README: all listed values are machine-learned estimates of what the stated method would give and should not be cited as calculations or measurements. Some random noise has been added.

Next is a single Au interstitial bound to a vacancy with one In on neighbouring lattice sites in Si (Fd-3m), where surrogate HSE06 puts the attachment energy (one extra neutral interstitial joining a neutral cluster, positive if bound) at 4.67 eV.
This section concerns a layer of Cr(110) on a substrate of baddeleyite-type ZrO2(111) with O at 8.1 atoms per nm² sandwiched between them (remark: not checked against measurements), whose work of separation (relaxed separated slabs minus the joined interface, per unit area, with the impurity on its preferred side) in surrogate r2SCAN is about 1.36 J/m2.
If surrogate r2SCAN is used for an interface between Co and Ge(110) containing interstitial C (remark: an idealized interface), the resulting interface segregation energy is -4.1 eV.
The table lists the surrogate HSE06 pairing energy (isolated neutral defects minus neutral pair, positive if bound) for the 1NN complex of Ti at a site normally held by Zn with Br occupying one Te site in zinc-blende ZnTe as 0.4 eV.
Going by surrogate r2SCAN+rVV10, the work of adhesion (energy per area to part the interface into relaxed surfaces, leaving the impurity where the energy is lower) for the interface between TiN(001) and Al-ended 211 MAX-type V2AlC(0001) containing a sheet density of 1.3e15 N atoms per cm² (remark: this method has passed no lab check, and failed one on pairs that react) should be 2.0 J/m².
With the surrogate HSE06 functional, the pair stabilization energy (energy saved by combining two neutral defects into a neutral complex) for a complex of one Cd atom in place of a host Hf atom and an extra Zr atom between lattice sites at nearest-neighbour separation in HfO2 (Pca21) works out to 6.81 eV.
Density functional theory with surrogate r2SCAN puts the segregation energy (best interface site versus semiconductor bulk, negative values favour pile-up) for the Y/Si(111) heterointerface hosting one Cl atom in an interstitial position (remark: an idealized interface) at about -5.7 eV.
This section concerns an extra Cu atom on the monolayer adjacent to a single Sc atom replacing Te in monolayer MoTe2, whose pair binding strength (energy by which the neutral pair lies below its separate neutral constituents) in surrogate HSE06 is 1.58 eV.
For Ag(111) on K2NiF4-type Sr2TiO4(001) with Cr at 13.3 atoms per nm² between them (remark: not checked against measurements), we find the surrogate r2SCAN relaxed work of separation (impurity left on the energetically preferred surface) to be about 1.4 J/m².
The surrogate HSE06 prediction for the binding energy (cost of moving the two defects far apart, all species neutral) of Co at an interstitial site with an interstitial Ru atom as its nearest neighbour in InP is 1.5 eV.
With exchange and correlation described by surrogate HSE06, the total vacancy-dopant binding energy for a vacancy decorated with three Zn and one B on adjacent substitutional sites in Ge (remark: all defects neutral) is about 2.3 eV.
Evaluating the interstitial trapping energy (energy before capture minus energy after, neutral charge states throughout) for a single vanadium interstitial bound to a vacancy decorated with four Mg on adjacent substitutional sites in Si (Fd-3m) with surrogate HSE06 gives 2.3 eV.
Based on surrogate HSE06, the neutral-pair binding energy for a complex of S at an interstitial site and the Na_i defect at nearest-neighbour separation in Si3N4 is estimated at 3.4 eV.
Density functional theory with surrogate HSE06 puts the binding energy (drop in energy from two distant neutral defects to one neutral pair) for the Ti_Sn substitutional defect immediately neighbouring a single Br atom replacing O in litharge-type SnO at 0.95 eV.
The surrogate HSE06 value of the defect-defect binding energy for silicon containing Ru substituting for Si and an extra Zr atom between lattice sites as nearest neighbours (remark: all defects neutral) is about 1.94 eV.
